Values estimated by a neural network for materials that may not exist

At the ML-r²SCAN level, the (010) face of orthorhombic FeCo4Ge [Cmme] shows a WF of 4.64 eV.
According to ML-r²SCAN, the (10-10) face of hexagonal ZrAg3 [P63/mmc] has a WF of 4.44 eV.
According to ML-vdW-DF3-opt2, the (01-11) surface of TiS2 [P-3m1] has a WF of 5.87 eV.
According to ML-r²SCAN, the (110) surface of IrBe2Al [Fm-3m] has a WF of 4.84 eV.
At the ML-r2SCAN+rVV10 level, the (011) surface of Rb2AgAu2 [Immm] shows a WF of 2.20 eV.
According to ML-r2SCAN+rVV10, the (10-10) surface of Sr3Ca3IrPd2 [P-62m] has a WF of 2.54 eV.
According to ML-r²SCAN, the (100) face of monoclinic NiCu2Sn4 [C2/m] has a WF of 4.37 eV.
According to ML-r²SCAN, the (100) face of monoclinic CaMg3P2 [C2/m] has a WF of 3.10 eV.